## Gd2In6Bi6O21 (space group P63/m), interstitial H
ML-r2SCAN with HSE06 band edges results
remark: further charges may be stable
(+/0) charge transition level above the VBM: 2.98 eV

## W2B(001) on a Cu2ZnSiS4(110) substrate
ML-r2SCAN+rVV10 with HSE06 band edges results
remark: this method failed a lab check
n-type SBH: 1.45 eV

## amorphous 54.9HfO2·23.8SiO2·17.6WO3·3.6Ga2O3
ML-r2SCAN+rVV10 results
remark: a learned potential made the glass
elastic modulus (E): 85 GPa

## KAgSe(001) surface (space group P4/nmm, No. 129)
ML-r2SCAN results
ionization energy: 2.37 eV

## CsSb2F11 (space group P21/c, No. 14)
ML-r2SCAN results
CBM effective mass: 0.97 m_0

## Cu2SrAlO4 (space group P-3m1), interstitial Li
ML-HSE06 results
remark: further charges may be stable
(+/0) charge transition level above the VBM: 1.94 eV

## Cmcm VB(010) on P63/mmc Ta3AlC2(0001), fit 2
ML-r2SCAN+rVV10 results
remark: this method failed a lab check
ideal work of separation (W_sep): 5.22 J m⁻²

## BaCuIn2 (space group Cmcm, No. 63), paired Cu-on-In and In-on-Cu antisites, charge: 0
ML-r2SCAN results
close anti-site pair energy: 0.66 eV

## NiAgO3 (space group R3, No. 146)
ML-r2SCAN results
G: 58 GPa

## BaAl2O4 (space group P63, No. 173), nitrogen substitutional on oxygen (N_{O}), growth conditions giving the lowest defect formation energy
ML-r2SCAN with HSE06 band edges results
remark: further charges may be stable
defect formation energy with EF halfway between the VBM and CBM: 2.06 eV

## BeCr2N3 (space group Cmc21, No. 36)
ML-r2SCAN results
G: 97 GPa

## Zr31SbO64 (space group I-4m2, No. 119), 300 K
ML-r2SCAN results
kL (no isotope scattering): 2.76 W/m·K

## Au (space group Fm-3m), dilute Ta solute
ML-r2SCAN results
heat of solution with respect to the pure elemental solute: 0.41 eV

## a-Y0.8Hf0.2O1.37N0.15 gate dielectric on 1L-WSe2
ML-r2SCAN with hybrid band edges results
remark: a learned potential made the glass; this method failed a lab check
conduction band discontinuity (barrier for electrons): 2.64 eV

## a-Si0.66Ca0.34O0.865N0.53
ML-r2SCAN+rVV10 results
remark: a learned potential made the glass
ΔE_form: -2.39 eV per atom

## IrPt/a-ZrO2 interface
ML-r2SCAN results
remark: a learned potential made the glass; this method failed a lab check
eWF: 5.02 eV